Machine-learning estimates, not calculations

ML-estimated r²SCAN+rVV10 gives Imm2 SrSi6N8(010) on P41212 TeO2(100) a work of separation W_sep of 1.82 J m⁻².

ML-estimated r²SCAN+rVV10 predicts that a rhombohedral LiPb(11-20)/hexagonal BaAg5(11-21) junction has a work of separation W_sep of 1.12 J m⁻².

ML-estimated r²SCAN+rVV10 predicts that a cubic Nb3Sn(110)/monoclinic Cu6Sn5(001) junction has a work of separation W_sep of 3.68 J m⁻².

ML-estimated r²SCAN+rVV10 gives a hexagonal La(0001)/cubic BaO(100) junction (remark: this method failed a lab check: work of separation) a work of separation W_sep of 0.91 J m⁻².

ML-estimated r²SCAN+rVV10 predicts that an orthorhombic PdSi(101)/hexagonal Re(0001) junction has a work of separation W_sep of 3.69 J m⁻².

ML-estimated r²SCAN+rVV10 gives a hexagonal InGaO3(11-20)/orthorhombic SrHfO3(010) junction a work of separation W_sep of 2.14 J m⁻².

ML-estimated r²SCAN+rVV10 gives a hexagonal LaGa2(10-12)/cubic ZrRu(100) junction a work of separation W_sep of 3.57 J m⁻².

ML-estimated r²SCAN+rVV10 predicts that a CuAu-type NbIr(110)/tetragonal Ca2ZnN2(001) junction (remark: this method failed a lab check: work of separation) has a work of separation W_sep of 2.39 J m⁻².

ML-estimated r²SCAN+rVV10 predicts that an orthorhombic CoB(001)/cubic Laves phase YRh2(110) junction has a work of separation W_sep of 4.01 J m⁻².

ML-estimated r²SCAN+rVV10 gives Pm-3m TiRu(100) on R3m RbIO3(11-20) (remark: this method failed a lab check: work of separation) a work of separation W_sep of 4.93 J m⁻².

ML-estimated r²SCAN+rVV10 gives a B2 HoHg(100)/tetragonal Hf3Te2(001) junction a work of separation W_sep of 1.7 J m⁻².

ML-estimated r²SCAN+rVV10 predicts that the Cr(110)–C-terminated Ti3AlC(111) interface (remark: this method has passed no lab check, and failed one on pairs that react) has a work of separation W_sep of 4.72 J m⁻².

ML-estimated r²SCAN+rVV10 predicts that Fm-3m PrH2(111) on Fm-3m KBr(100) (remark: this method failed a lab check: work of separation) has a work of separation W_sep of 0.25 J m⁻².

ML-estimated r²SCAN+rVV10 gives a hexagonal MoTe2(0001)/tetragonal CsN3(112) junction a work of separation W_sep of 0.23 J m⁻².

ML-estimated r²SCAN+rVV10 predicts that an AlB2-type ThNi2(10-10)/tetragonal YSi2(001) junction has a work of separation W_sep of 4.37 J m⁻².

ML-estimated r²SCAN+rVV10 predicts that a CsCl-type VTc(100)/cubic ScS(100) junction has a work of separation W_sep of 2.55 J m⁻².

ML-estimated r²SCAN+rVV10 gives a cubic SrHg(100)/B1 ThSe(100) junction a work of separation W_sep of 0.9 J m⁻².

ML-estimated r²SCAN+rVV10 predicts that a hexagonal Ti2InN(0001)/rhombohedral Y2C(10-14) junction has a work of separation W_sep of 2.74 J m⁻².

ML-estimated r²SCAN+rVV10 predicts that a polar orthorhombic ZrO2(110)/trigonal MgBe2N2(0001) junction has a work of separation W_sep of 1.66 J m⁻².

ML-estimated r²SCAN+rVV10 predicts that the V(110)–Nb-terminated Nb2AlC(0001) interface (remark: this method has passed no lab check, and failed one on pairs that react) has a work of separation W_sep of 5.3 J m⁻².

ML-estimated r²SCAN+rVV10 predicts that a tetragonal MnAl(001)/α-Ti3SiC2(0001) junction has a work of separation W_sep of 4.45 J m⁻².

ML-estimated r²SCAN+rVV10 gives a cubic ScAl3(110)/CrSi2-type NbGe2(10-10) junction a work of separation W_sep of 2.96 J m⁻².

ML-estimated r²SCAN+rVV10 predicts that a trigonal MgBe2N2(0001)/hexagonal MgTe(10-10) junction has a work of separation W_sep of 0.38 J m⁻².

ML-estimated r²SCAN+rVV10 gives a cubic SrS(100)/B2 TlCl(110) junction a work of separation W_sep of 0.6 J m⁻².

ML-estimated r²SCAN+rVV10 predicts that a tetragonal InGaSb2(001) [zincblende (100)]/cubic NaCl(100) junction has a work of separation W_sep of 0.24 J m⁻².

ML-estimated r²SCAN+rVV10 predicts that P63/mmc Hf(10-10) on Fm-3m Cu(111) has a work of separation W_sep of 3.7 J m⁻².

ML-estimated r²SCAN+rVV10 gives a face-centered cubic Pt(100)/SiO2(001) [I-42d] junction (remark: this method failed a lab check: work of separation) a work of separation W_sep of 1.78 J m⁻².

ML-estimated r²SCAN+rVV10 predicts that a tetragonal Mn3Ga(001)/cubic GaP(100) junction (remark: this method failed a lab check: work of separation) has a work of separation W_sep of 2.67 J m⁻².

ML-estimated r²SCAN+rVV10 gives a cubic Si(110)/cubic CsPbCl3(110) junction a work of separation W_sep of 0.64 J m⁻².

ML-estimated r²SCAN+rVV10 gives P6/mmm LaGa2(10-11) on P42/mnm GeO2(110) (remark: this method failed a lab check: work of separation) a work of separation W_sep of 1.55 J m⁻².

ML-estimated r²SCAN+rVV10 gives the Sc(0001)–MoN-terminated MoN(11−20) interface (remark: this method has passed no lab check, and failed one on pairs that react) a work of separation W_sep of 4.2 J m⁻².

ML-estimated r²SCAN+rVV10 gives an orthorhombic Li2PdO2(001)/orthorhombic SnWO4(010) junction a work of separation W_sep of 0.54 J m⁻².